| Formula | Space group | Method | Surface energy σ [J/m²] |
|---|---|---|---|
| Nb6Sb7 (0001) | P-6m2, no. 187 | ML-DFT-r2SCAN | 0.71 |